Neural-network predictions for possibly hypothetical materials (not calculations):

ML-r2SCAN+rVV10 predicts that CaIn2Te4 (Cccm) has a hole mass of 0.54 m_e. ML-DFT-r2SCAN gives Pd7B2 (P-4m2) an energy of formation of -0.22 eV per atom. ML-HSE06 + spin-orbit coupling predicts that the AlP0.4375As0.5625–In0.1875Ga0.8125As0.625P0.375 heterointerface, coherently strained to (001)-oriented GaAs0.5P0.5 (remark: this method failed a lab check) has a hole barrier from the first layer into the second of -0.71 eV. ML-r2SCAN+rVV10 gives RbNaGa2O4 (Pbca) (temperature: 300) a mean lattice thermal conductivity with one isotope of each element at 300 K by the Boltzmann equation in r2SCAN of 1.48 W/(m K). ML-DFT-r2SCAN predicts that S9Sb2SiY3 (R-3, No. 148) has a shear modulus of 15.0 GPa. ML-r2SCAN+rVV10 predicts that P-AuBr(001) on top of fcc Cu(100), lattice match 2 (remark: this method failed a lab check) has a work of separation of 0.71 J/m². ML-r2SCAN+rVV10 with HSE06 band edges predicts that Fm-3m LiBr(100) on P63/mmc BN(0001) has a valence offset (film less substrate) of -0.20 eV. ML-DFT-r2SCAN gives hydrogen in copper at 700 K a free energy of segregation to grain boundaries of -0.20 eV. ML-DFT-r2SCAN predicts that O3PdTe (C2/m, No. 12) has a mean lattice thermal conductivity with one isotope of each element at 300 K by the Boltzmann equation in r2SCAN of 5.0 W/(m K). ML-r2SCAN+rVV10 predicts that cubic SrTiO3(110) on top of corundum-type Cr2O3(0001) (remark: this method failed a lab check) has a work of separation of 1.55 J/m². ML-r2SCAN+rVV10 with HSE06 band edges predicts that a substitutional N impurity at the Se site (N_Se) in AuRbSe (Cmcm, No. 63) (optimal growth conditions for forming the defect) (remark: further charges may be stable) has a formation energy with Fermi level in mid gap of 3.53 eV. ML-DFT-r2SCAN predicts that Zr as a dilute alloying solute in face-centered cubic Rh has a heat of solution from its element of -2.34 eV.